* ReBiF7 (P21): ML-r2SCAN meta-GGA volume 14.9 Å³ per atom
* spinel Mn2ZnO4: ML-r2SCAN+U volume 10.8 Å³ per atom
* InYO3 (R3m): ML-r2SCAN meta-GGA volume 14.1 Å³ per atom
* Sc5CdLu5SiO18 (P1): ML-r2SCAN meta-GGA volume 12.2 Å³ per atom